Approximate values: calculated results with some random noise added.

Method: approximate r²SCAN; property: (0 0 1) in-plane migration barrier; structure: migration of the Cl_O–v_O pair in wurtzite beryllium oxide (P63mc, q = +1) (remark: At the highest saddle the closed shell isn't the lowest electronic state); value: about 5.73 eV.
Entry for tin hopping between interstitial positions in cuprite cuprous oxide (Pn-3m, q = 0) (remark: The lowest form's or the saddle's largest moves, in the smaller cell and then in HSE06, add up to over 0.8 Å, so HSE06's value is less sure): approximate r²SCAN energy barrier for three-dimensional migration = about 1.09 eV.
The approximate r2SCAN+rVV10 with HSE06 band edges number for the hole injection barrier of single-layer WS2/CoSi2(110) (remark: this method failed a lab check: a barrier's change between two contacts, against spectra) is about 1.36 eV.
For a system consisting of the (P_Si–Ti_Si) defect complex in 4H-silicon carbide, the approximate r²SCAN charge-state transition level (0/1+) referenced to the VBM is 2.02 eV.
For a system consisting of the Al0.25Ga0.75N/GaN(0001) interface, the approximate r²SCAN conduction band lineup (Al0.25Ga0.75N measured from GaN) is about 0.32 eV.
Note that the approximate r2SCAN with HSE06 band edges electron injection barrier for Sc on AlN(000-1) (remark: this method failed its lab check) is about 0.3 eV.
With exchange and correlation described by approximate r²SCAN, the charge-state transition level (1+/2+) referenced to the VBM for the (N_C–v_C) defect complex in 4H-silicon carbide is about 1.2 eV.
For a system consisting of a vertical WSi2N4/SnS2 heterostructure of monolayers (remark: this method failed a lab check: barrier for holes), the approximate r2SCAN+rVV10 with HSE06 band edges valence band lineup (SnS2 measured from WSi2N4) is -1.8 eV.
With exchange and correlation described by approximate HSE, the pairing energy for Fermi level at the host's own trapped hole's level (energy cost of separating the pair) for the (Cl_O–Li_Ga) defect complex in β-gallium oxide (remark: the host may rearrange around Cl_O–Li_Ga(+2)) is about 0.76 eV.
Property: energy barrier for three-dimensional migration; system: zirconium hopping between interstitial positions in zinc-blende boron arsenide (F-43m, q = 0); approximate HSE value: about 2.38 eV.
Approximate PBE0 puts the charge-state transition level (3−/2−) referenced to the VBM for the (Al_Hf–Ta_Hf) defect complex in HfO2 (hafnium oxide) (Pca21) (remark: some electrons of Al_Hf–Ta_Hf(-3) may be the host's own) at about 5.94 eV.
